{"formula": "tetragonal ordered Ga0.5Al1.5Pt", "sg": "P4/mmm, no. 123", "xc": "ML-r2SCAN meta-GGA", "density of states at the Fermi energy [per eV per atom]": 0.28}
{"formula": "monoclinic OsPd6Sb", "sg": "C2/m, no. 12", "xc": "ML-r2SCAN meta-GGA", "density of states at the Fermi energy [per eV per atom]": 0.65}
{"formula": "monoclinic Al8Au6Hf2Ni11Sr3", "sg": "C2, no. 5", "xc": "ML-r2SCAN meta-GGA", "density of states at the Fermi energy [per eV per atom]": 0.47}
{"formula": "Y2GeInN", "sg": "P4/mmm", "xc": "ML-r2SCAN meta-GGA", "density of states at the Fermi energy [per eV per atom]": 0.35}
{"formula": "monoclinic CaMn3P2", "sg": "C2/m, no. 12", "xc": "ML-r2SCAN meta-GGA", "density of states at the Fermi energy [per eV per atom]": 0.35}
{"formula": "tetragonal FS2SnSr", "sg": "P4/nmm, no. 129", "xc": "ML-r2SCAN meta-GGA", "density of states at the Fermi energy [per eV per atom]": 0.18}
{"formula": "orthorhombic Ba3Ga3Pt2", "sg": "Cmcm, no. 63", "xc": "ML-r2SCAN meta-GGA", "density of states at the Fermi energy [per eV per atom]": 0.63}
{"formula": "hexagonal Au3Sn6Sr2", "sg": "P-62m, no. 189", "xc": "ML-r2SCAN meta-GGA", "density of states at the Fermi energy [per eV per atom]": 0.34}
{"formula": "tetragonal BiSb2Te", "sg": "I-42d, no. 122", "xc": "ML-r²SCAN+rVV10", "density of states at the Fermi energy [per eV per atom]": 0.59}
{"formula": "tetragonal Er12Ge2NbW3", "sg": "P4/mmm, no. 123", "xc": "ML-r2SCAN meta-GGA", "density of states at the Fermi energy [per eV per atom]": 0.67}
{"formula": "orthorhombic Ca6PdV", "sg": "Amm2, no. 38", "xc": "ML-r2SCAN meta-GGA", "density of states at the Fermi energy [per eV per atom]": 0.8}
{"formula": "cubic CrRh3Ru3", "sg": "Fm-3m, no. 225", "xc": "ML-r2SCAN meta-GGA", "density of states at the Fermi energy [per eV per atom]": 0.9}